{"formula": "monolayer PdSe2 on AuAl2(111)", "xc": "ML-r2SCAN+rVV10", "ideal work of separation (unrelaxed) [J/m^2]": 2.08}
{"formula": "Os(10-10)/1L-phosphorene junction", "xc": "ML-r2SCAN+rVV10", "ideal work of separation (unrelaxed) [J/m^2]": 5.03}
{"formula": "NiSi₂(111)/1L-GaTe junction", "xc": "ML-r2SCAN+rVV10", "ideal work of separation (unrelaxed) [J/m^2]": 0.31}
{"formula": "monolayer ZrS2 on Ag(110)", "xc": "ML-r2SCAN+rVV10", "ideal work of separation (unrelaxed) [J/m^2]": 0.92}
{"formula": "In(001)/1L-ZrNCl junction", "xc": "ML-r2SCAN+rVV10", "ideal work of separation (unrelaxed) [J/m^2]": 0.29}
{"formula": "Re(10-10)/1L-PtSe₂ junction", "xc": "ML-r2SCAN+rVV10", "ideal work of separation (unrelaxed) [J/m^2]": 3.55}
{"formula": "RuAl(110)/1L-WSi₂N₄ junction", "xc": "ML-r2SCAN+rVV10", "ideal work of separation (unrelaxed) [J/m^2]": 0.41}
{"formula": "monolayer WSe2 on Ni(100)", "xc": "ML-r2SCAN+rVV10", "ideal work of separation (unrelaxed) [J/m^2]": 1.25}